According to ML-r2SCAN+rVV10 with HSE06 band edges, P-421c Pd4S(001) on P-4m2 AlInP2(001) [zincblende (100)] (remark: this method failed a lab check) has an n-type Schottky barrier of 1.23 eV.

At the ML-r2SCAN+rVV10 with HSE06 band edges level, rhombohedral BaTiO₃(112̄0) with a ZrSi₂(010) overlayer (remark: this method failed a lab check) shows an n-type Schottky barrier of 0.27 eV.